Properties predicted by machine learning for known or invented materials (not first-principles results)

Compound & Space group & Functional & IR intensity summed over all modes [km/mol] \\
\hline
Ca4Te3S & P2/c & ML-r2SCAN+rVV10 and r2SCAN & 2628 \\
Sc4BeAl4Cd3Se16 & Pna21 & ML-DFT-r2SCAN & 8133 \\
SmMoO4Cl & C2/m & ML-DFT-r2SCAN & 5133 \\
Sr2Cu(AsO4)2 & C2/m & ML-r2SCAN and HSE06 & 6081 \\
BaTaVPO8 & P21 & ML-DFT-r2SCAN & 10901 \\
OsIrSiP7 & P1 & ML-DFT-r2SCAN & 3100 \\
TeH22C30S2N & P21 & ML-DFT-r2SCAN & 5415 \\
Ni2CdBeS4 & I-42m & ML-DFT-r2SCAN & 2248 \\
Ce3SnO8 & P2 & ML-DFT-r2SCAN & 14427 \\
VAuF6 & R-3 & ML-r2SCAN and HSE06 & 4120 \\
CaYBiS4 & P2/c & ML-r2SCAN+rVV10 and r2SCAN & 4163 \\
CuSi3O8 & Cm & ML-PBEsol+U & 10487 \\
BaMg(SeO4)2 & R-3 & ML-DFT-r2SCAN & 5140 \\
Mn2YCr3Se8 & R-3m & ML-r2SCAN and HSE06 & 2936 \\
LiScRh4O8 & F-43m & ML-DFT-r2SCAN & 8972 \\
Pb3ZrHf2O9 & Cm & ML-DFT-r2SCAN & 19993 \\